Estimated by a model fitted to DFT

At the ML-predicted HSE level, the Te–C complex (Te_C–C_i) in cubic diamond (carbon) shows a binding energy (positive if they attract) (between neutral defects) of 5.04 eV.
According to ML-HSE, the Mg–Na complex (Mg_Cd–Na_Cd) in zinc-blende cadmium(II) telluride (F-43m) has a binding energy (positive if they attract) (Mg_Cd(0) + Na_Cd(-1) → Mg_Cd–Na_Cd(-1)) of 0.03 eV.
According to ML-predicted HSE, the C–F complex (C_O–F_i) in ordered Hf0.5Zr0.5O2 (Pc) (chemically ordered alloy) has a binding energy (positive if they attract) (between neutral defects) of 3.26 eV.
According to ML-estimated HSE, Al on Ga's site next to Mg on In's site in InGaZnO4 (P2/m) (an ordered alloy) has a binding energy (positive if they attract) (Al_Ga(0) + Mg_In(-1) → Al_Ga–Mg_In(-1)) of 0 eV.
At the estimated HSE level, the Ga–Cl complex (Ga_Al–Cl_i) in wurtzite aluminium nitride (P63mc) shows a binding energy (positive if they attract) (Fermi level at the valence band's top) of 0.12 eV.
According to ML-HSE, the Mg–Cr complex (Mg_Ga–Cr_i) in monoclinic gallium sesquioxide has a binding energy (positive if they attract) (Mg_Ga(-1) + Cr_i(+2) → Mg_Ga–Cr_i(+1)) of 1.17 eV.
At the surrogate HSE level, the As–Ta complex (As_Sn–Ta_Sn) in romarchite (tin(II) oxide) shows a binding energy (positive if they attract) (As_Sn(+1) + Ta_Sn(+1) → As_Sn–Ta_Sn(+2)) of -0.11 eV.
At the ML-HSE level, K on Hf's site next to Ta on Hf's site in monoclinic HfO2 (P21/c) shows a binding energy (positive if they attract) (K_Hf(-3) + Ta_Hf(+1) → K_Hf–Ta_Hf(-2)) of 0.94 eV.
According to ML-estimated HSE, the Ge–Mn complex (Ge_Si–Mn_i) in 4H-carborundum (P63mc) has a binding energy (positive if they attract) (Ge_Si(0) + Mn_i(0) → Ge_Si–Mn_i(0)) of -0.01 eV.
According to ML-HSE, the Cd–Ge complex (Cd_Y–Ge_Y) in C-type yttrium sesquioxide has a binding energy (positive if they attract) (Cd_Y(0) + Ge_Y(+1) → Cd_Y–Ge_Y(+1)) of 0.62 eV.
At the ML-HSE level, the Cr–F complex (Cr_i–F_i) in cubic diindium trioxide shows a binding energy (positive if they attract) (Cr_i(+2) + F_i(-1) → Cr_i–F_i(+1)) of 1.02 eV.
According to ML-HSE, the vacancy–Cr complex (Vac_O–Cr_i) in corundum (aluminum(III) oxide) (remark: shallow levels aren't counted) has a transition level above valence band (+1/0) of 5.52 eV.
According to ML-estimated HSE, Cu on Ga's site next to Sr on Ga's site in zinc-blende GaSb (F-43m) has a binding energy (positive if they attract) (Fermi level at mid-gap) of -0.18 eV.
According to surrogate HSE, a Na interstitial neighboring a vanadium interstitial in diamond cubic elemental silicon has a binding energy (positive if they attract) (Na_i(+1) + vanadium_i(0) + e⁻ → Na_i–vanadium_i(0)) of 0.57 eV.
At the estimated HSE level, the Cl–Li complex (Cl_As–Li_i) in zinc-blende gallium monoarsenide (F-43m) shows a binding energy (positive if they attract) (between neutral defects) of 0.28 eV.
At the ML-estimated HSE level, F on O's site next to In on Zr's site in monoclinic ZrO2 (P21/c) shows a binding energy (positive if they attract) (Fermi level at the host's own trapped hole's level) of -0.01 eV.